Estimates, from a fitted model

For each compound: ML-estimated volume per atom [Å^3]; ML-estimated highest zone-centre phonon frequency [THz]
lithium aluminum tetrafluoride (LiAlF4): 10.34 20.6
Ag3SbS0.2O2.8: 16.21 18.9
NdSClO3: 16.75 29.1
BiLiS3Sr: 23.6 10.1
NbH6C2Br3O2: 15.01 92.3
Ba5Cd2Cl2Ta4 (C2/m, no. 12): 30.8 7.04
BaLaInO4: 16.03 18.3
Cu6H15C6S5P: 12.28 83.9
Ti0.96Sc0.04: 17.83 7.36
Cl6H8N2Zr (Fm-3m, no. 225): 14.99 69.3
RbSe2Y (R-3m, no. 166): 30.2 5.77
MgO2Sr: 13.43 15.4
Sr2As2ZnO8: 14.55 27.6
Gd3NTl: 23.0 8.73
CCl2O3TeZn: 19.79 43.9
BrHg2N3: 19.51 36.3
AlAs3Br3H6N3: 17.63 68.5
B2O6Rb3Y: 16.09 39.2
CO12P4Pr: 13.95 44.7
Al3F19Sr5: 13.35 19.4
SWNCl4F5: 20.5 39.0
Ga2MnFeO6: 10.44 21.4
CsF3H4MgO2: 11.91 86.3
Ba3Dy2O5Te: 20.9 18.1